At the ML-DFT-r2SCAN level, CuTi2O2(PO4)2 (P21/c) shows a mean lattice thermal conductivity with one isotope of each element at 300 K by the Boltzmann equation in r2SCAN of 4 W/(m K).
According to ML-DFT-r2SCAN, triclinic TaScSi2O8 (#1) (T/K = 300) has an isotopically pure lattice thermal conductivity of 9 W/(m K).
At the ML-DFT-r2SCAN level, tetragonal SiSn4S10 (#136) (temperature: 300) shows a mean lattice thermal conductivity with one isotope of each element at 300 K by the Boltzmann equation in r2SCAN of 4 W/(m K).
According to ML-r2SCAN+D4, triclinic Li4Zr2Te4MoO17 (#2) has a mean lattice thermal conductivity with one isotope of each element at 300 K by the Boltzmann equation in r2SCAN of 1.8 W/(m K).
At the ML-r2SCAN+rVV10 level, orthorhombic ZnLaCsTe3 (#63) (temperature: 300) shows a mean lattice thermal conductivity with one isotope of each element at 300 K by the Boltzmann equation in r2SCAN of 0.8 W/(m K).
At the ML-DFT-r2SCAN level, orthorhombic Cu4DyLiB4O12 (#59) (T/K = 300) shows an isotopically pure lattice thermal conductivity of 2.4 W/(m K).
According to ML-DFT-r2SCAN, monoclinic ScNa3F6 (T/K = 300) has an isotopically pure lattice thermal conductivity of 1.2 W/(m K).
According to ML-DFT-r2SCAN, monoclinic BeMgGe2N4 (#6) (temperature: 300) has a mean lattice thermal conductivity with one isotope of each element at 300 K by the Boltzmann equation in r2SCAN of 55 W/(m K).
At the ML-r2SCAN+U level, tetragonal WCuBa2O6 (#139) (T/K = 300) shows an isotopically pure lattice thermal conductivity of 5 W/(m K).
At the ML-DFT-r2SCAN level, Te6S3O20 (Pmn21) (at 300 K) shows an isotopically pure lattice thermal conductivity of 1.1 W/(m K).
According to ML-DFT-r2SCAN, monoclinic Bi2Rb2CsFr (#14) has a mean lattice thermal conductivity with one isotope of each element at 300 K by the Boltzmann equation in r2SCAN of 0.26 W/(m K).
At the ML-DFT-r2SCAN level, Ba2Pu3U2O14 (P-1) (at 300 K) shows an isotopically pure lattice thermal conductivity of 2.5 W/(m K).